# Neural-network predictions for known or invented materials (not calculations)

| Compound | Theory | Remark | Result |
|---|---|---|---|
| Pna2<sub>1</sub> CdP<sub>2</sub>(100)/I4/mmm CaO<sub>2</sub>(001) interface | ML-r2SCAN+rVV10 with HSE06 band edges | - | ΔE<sub>c</sub> (CdP<sub>2</sub> relative to CaO<sub>2</sub>) -1.2 eV |
| F-43m GaP(111)A/Fm-3m Rb<sub>2</sub>TeCl<sub>6</sub>(111) interface, coincidence cell 3 | ML-r2SCAN+rVV10 with HSE06 band edges | - | ΔE<sub>c</sub> (GaP relative to Rb<sub>2</sub>TeCl<sub>6</sub>) 1.1 eV |
| R-3m Al4C3(0001) on Fm-3m Rb2Te(111) | ML-r2SCAN+rVV10 with HSE06 band edges | - | ΔE<sub>c</sub> (Al<sub>4</sub>C<sub>3</sub> relative to Rb<sub>2</sub>Te) -0.1 eV |
| Pnma Sr<sub>2</sub>Ge(001)/Pmc2<sub>1</sub> InGaN<sub>2</sub>(010) [wurtzite (10-10)] interface | ML-r2SCAN+rVV10 with HSE06 band edges | - | ΔE<sub>c</sub> (Sr<sub>2</sub>Ge relative to InGaN<sub>2</sub>) 0.5 eV |
| Fm-3m SrCl2(111) on Fm-3m NaBr(100) | ML-r2SCAN+rVV10 with HSE06 band edges | - | ΔE<sub>c</sub> (SrCl<sub>2</sub> relative to NaBr) 0.6 eV |
| Pbcm CaNb<sub>2</sub>O<sub>4</sub>(100)/P-43m Cu<sub>3</sub>NbS<sub>4</sub>(100) interface | ML-r2SCAN+rVV10 with HSE06 band edges | - | ΔE<sub>c</sub> (CaNb<sub>2</sub>O<sub>4</sub> relative to Cu<sub>3</sub>NbS<sub>4</sub>) 1.3 eV |
| P21/c La2SiO5(010) on Fm-3m MgO(100) | ML-r2SCAN+rVV10 with HSE06 band edges | - | ΔE<sub>c</sub> (La<sub>2</sub>SiO<sub>5</sub> relative to MgO) -1.0 eV |
| Fm-3m Li<sub>2</sub>O(111)/P4<sub>2</sub>/mnm MgF<sub>2</sub>(101) interface, coincidence cell 4 | ML-r2SCAN+rVV10 with HSE06 band edges | - | ΔE<sub>c</sub> (Li<sub>2</sub>O relative to MgF<sub>2</sub>) 1.8 eV |
| Immm RbO(011)/R-3m LaSb<sub>5</sub>O<sub>12</sub>(10-11) interface | ML-r2SCAN+rVV10 with HSE06 band edges | - | ΔE<sub>c</sub> (RbO relative to LaSb<sub>5</sub>O<sub>12</sub>) 1.4 eV |
| Pnma SrSnO<sub>3</sub>(010)/Fm-3m NaCl(100) interface | ML-r2SCAN+rVV10 with HSE06 band edges | - | ΔE<sub>c</sub> (SrSnO<sub>3</sub> relative to NaCl) -2.6 eV |
| P6<sub>3</sub>/mmc BN(0001)/I-42d ZnSnAs<sub>2</sub>(101) interface | ML-r2SCAN+rVV10 with HSE06 band edges | - | ΔE<sub>c</sub> (BN relative to ZnSnAs<sub>2</sub>) 3.1 eV |
| I4/mcm AgAuF4(110) on Immm Sr2PdO3(001) | ML-r2SCAN+rVV10 with HSE06 band edges | - | ΔE<sub>c</sub> (AgAuF<sub>4</sub> relative to Sr<sub>2</sub>PdO<sub>3</sub>) -0.6 eV |
| Fm-3m Li2Te(110) on Cmcm SnSe(010), fit 2 | ML-r2SCAN+rVV10 with HSE06 band edges | - | ΔE<sub>c</sub> (Li<sub>2</sub>Te relative to SnSe) 1.6 eV |
| R-3m Bi<sub>2</sub>Se<sub>3</sub>(0001)/R-3m RbLaO<sub>2</sub>(10-14) interface | ML-r2SCAN+rVV10 with HSE06 band edges | - | ΔE<sub>c</sub> (Bi<sub>2</sub>Se<sub>3</sub> relative to RbLaO<sub>2</sub>) -4.8 eV |
| Ia-3 Tm2O3(110) on Ia-3d Y3Al5O12(110) | ML-r2SCAN+rVV10 with HSE06 band edges | 4f levels left out | ΔE<sub>c</sub> (Tm<sub>2</sub>O<sub>3</sub> relative to Y<sub>3</sub>Al<sub>5</sub>O<sub>12</sub>) -0.1 eV |
| P6<sub>3</sub>mc InN(0001)A/R-3m NaTlO<sub>2</sub>(10-14) interface | ML-r2SCAN+rVV10 with HSE06 band edges | - | ΔE<sub>c</sub> (InN relative to NaTlO<sub>2</sub>) 0.0 eV |
| Fd-3m Co<sub>3</sub>O<sub>4</sub>(111)/Fm-3m CaTe(100) interface | ML-r2SCAN+rVV10 with HSE06 band edges | - | ΔE<sub>c</sub> (Co<sub>3</sub>O<sub>4</sub> relative to CaTe) -0.3 eV |
| C2/m Lu2Si2O7(110) on Fd-3m C(111) | ML-r2SCAN+rVV10 with HSE06 band edges | - | ΔE<sub>c</sub> (Lu<sub>2</sub>Si<sub>2</sub>O<sub>7</sub> relative to C) -1.0 eV |
| C2/m MgV<sub>2</sub>O<sub>6</sub>(10-1)/Pm-3m BaSnO<sub>3</sub>(100) interface, coincidence cell 2 | ML-r2SCAN+rVV10 with HSE06 band edges | - | ΔE<sub>c</sub> (MgV<sub>2</sub>O<sub>6</sub> relative to BaSnO<sub>3</sub>) 0.4 eV |
| Fm-3m RbH(100)/I-42d AgAlSe<sub>2</sub>(110) interface | ML-r2SCAN+rVV10 with HSE06 band edges | - | ΔE<sub>c</sub> (RbH relative to AgAlSe<sub>2</sub>) 2.1 eV |
| C2/m In<sub>2</sub>Si<sub>2</sub>O<sub>7</sub>(010)/R-3m TlBiS<sub>2</sub>(0001) interface | ML-r2SCAN+rVV10 with HSE06 band edges | - | ΔE<sub>c</sub> (In<sub>2</sub>Si<sub>2</sub>O<sub>7</sub> relative to TlBiS<sub>2</sub>) 1.6 eV |
| R-3m NaErS2(0001) on Pc Ag2ZnSiS4(010) | ML-r2SCAN+rVV10 with HSE06 band edges | 4f levels left out | ΔE<sub>c</sub> (NaErS<sub>2</sub> relative to Ag<sub>2</sub>ZnSiS<sub>4</sub>) 2.3 eV |
| Fm-3m NaBr(110)/P-4m2 InGaP<sub>2</sub>(100) [zincblende (110)] interface | ML-r2SCAN+rVV10 with HSE06 band edges | - | ΔE<sub>c</sub> (NaBr relative to InGaP<sub>2</sub>) 1.0 eV |
| Cmcm KCuO<sub>2</sub>(110)/R3m GeTe(11-20) interface | ML-r2SCAN+rVV10 with HSE06 band edges | - | ΔE<sub>c</sub> (KCuO<sub>2</sub> relative to GeTe) 0.0 eV |